These notes report only estimates from a machine-learned model of what the named methods would give, not calculations or measurements. Some random noise has been added.

Estimated film-substrate work of separation (including relaxation, with the impurity remaining on the surface where it is more stable) for Rh(001) on HfO2(101) (tetragonal zirconia structure) with 8.9e14 O atoms per square centimetre trapped beneath the film (remark: this method failed a lab check: a work of adhesion's change between two substrates) (ML-r2SCAN+rVV10): 0.94 J m-2.
Within the ML-r2SCAN+rVV10 approximation, the relaxed work of separation (impurity left on the energetically preferred surface) for Nb(110) on LiF(110) (rock salt type) with O at an areal density of 7.5 nm^-2 where the two meet (remark: this method failed a lab check: a work of adhesion's change between two substrates) takes the value 0.7 J m-2.
Method: ML-r²SCAN; property: interfacial segregation energy (energy at the preferred interface site, taking the semiconductor interior as zero); structure: Al substituting for Si at the interface between Re (hcp) and SiGe(110) (remark: an idealized interface); value: about -1.1 eV.
Method: ML-r2SCAN+rVV10; property: relaxed adhesion energy (work per area to split the interface, minimized over which surface keeps the impurity); structure: the Bi(0001)/ThO2(111) (fluorite type) interface after the addition of O at an areal density of 5.8 nm^-2 (remark: this method failed a lab check: a work of adhesion's change between two substrates); value: about 0.8 J m-2.
Property: trap binding energy (last interstitial only, all species neutral, positive if trapped); system: the Nb_i defect bound to the vacancy-dopant cluster C3V in diamond-cubic germanium; ML-HSE06 value: 5.61 eV.
In the ML-r2SCAN+rVV10 description of Al(001) on Al2O3(0001) (corundum structure) with C impurities at 9.2e14 cm⁻² where the two meet (remark: this method failed a lab check: a work of adhesion's change between two substrates), the work of separation (relaxed, with the impurity staying on whichever surface gives the lower energy) is about 0.65 J m-2.
Property: bulk-to-interface transfer energy (dopant energy at the best interface site minus that in the semiconductor); system: interstitial vanadium placed at the a-HfO2-on-Ge(001) interface (remark: an idealized interface; a learned potential made the glass); ML-r²SCAN value: -3.9 eV.
The ML-HSE06 functional places the binding energy (energy cost of separating the pair) for neutral defects for a complex of substitutional S on the Ge site and substitutional Cu on the Si site in zincblende SiGe (an ordered alloy) at 2.4 eV.
If ML-HSE06 is used for monolayer MoS2 containing an extra Ni atom on the monolayer and the Br-on-S substitution as nearest neighbours, the resulting pairing energy (isolated neutral defects minus neutral pair, positive if bound) is 1.0 eV.
We report the ML-HSE06 association energy (neutral pair from neutral constituents, positive = bound) for the strontium–aluminum complex (Sr_Ca–Al_i) in fluorite CaF2 as about 1.11 eV.
The table lists the ML-r²SCAN work of separation (relaxed separated slabs minus the joined interface, per unit area, with the impurity on its preferred side) for the W(110)/Sc2O3(110) (bixbyite type) stack with N at a coverage of 1/3 ML between the layers (remark: not checked against measurements) as 1.1 J m-2.
The ML-r²SCAN functional places the work of separation after relaxation for an overlayer of Pt(111) on O-ended PtCoO2(0001) (delafossite type) with a sheet density of 4.2e14 Cr atoms per cm² at the buried interface (remark: not checked against measurements) at 1.7 J m-2.
Modelling Al3Sc(111) on HfSi(210) (FeB type) with B at 0.25 monolayer coverage between them (remark: not checked against measurements) with ML-r²SCAN, one finds that the work of adhesion (energy per area to part the interface into relaxed surfaces, leaving the impurity where the energy is lower) is about 2.6 J m-2.
We consider a defect pair of Li in an interstitial position and N in an interstitial position in antiferrodistortive SrTiO3, for which the ML-HSE06 association energy (energy released on pairing) for neutral pair from neutral constituents is about 3.1 eV.
The value we adopt for the ML-HSE06 interstitial trapping energy (energy before capture minus energy after, neutral charge states throughout) of the complex formed when an interstitial Hf atom joins a cluster of four B substituted next to a vacancy in α-germanium is 5.00 eV.
For AlN(11-20) (wurtzite type) coated with Ta(110), with a sheet density of 1.3e15 S atoms per cm² at the boundary (remark: this method failed its lab check), we find the ML-r2SCAN+rVV10 interfacial work of separation (both surfaces relaxed, impurity retained by the one that binds it more strongly) to be about 0.84 J m-2.
For the Mo(110)/Co-ended CoSi(111) (FeSi type) boundary decorated with 7.0e14 atoms/cm² of C (remark: not checked against measurements), the ML-r²SCAN film-substrate work of separation (including relaxation, with the impurity remaining on the surface where it is more stable) is about 2.76 J m-2.
For a system consisting of an interface between Ti3Au and Si(001) containing the Cl interstitial (remark: an idealized interface), the ML-r²SCAN segregation energy per dopant atom is -3.60 eV.
